* Be2HfF8 (P4/nnc): ML-DFT (r2SCAN) modulus of elasticity in tension 99 GPa
* monoclinic La8In3 (C2/m, monoclinic): ML-DFT (r2SCAN) modulus of elasticity in tension 44 GPa
* orthorhombic Ge4S5 (Cmcm, orthorhombic): ML-DFT (r2SCAN) modulus of elasticity in tension 37 GPa
* tetragonal Ti3CoIn (P4mm, tetragonal): ML-DFT-PBEsol modulus of elasticity in tension 151 GPa
* orthorhombic La3PTe3 (Pnma, orthorhombic): ML-r2SCAN+D4 modulus of elasticity in tension 61 GPa
* Cs4Hf3O7(O2) (P-1): ML-DFT (r2SCAN) modulus of elasticity in tension 47 GPa
* monoclinic Ta2SbO6 (C2/m, monoclinic): ML-r2SCAN+rVV10 modulus of elasticity in tension 165 GPa
* rhombohedral ZnMoN2 (R3m, rhombohedral): ML-DFT (r2SCAN) modulus of elasticity in tension 309 GPa